Surrogate-model predictions

Within ML-r2SCAN+rVV10, Al(100)/CuGaSe2(110) (remark: this method failed a lab check: work of separation) is found to have a work of separation (WoS) of 0.9 J m-2.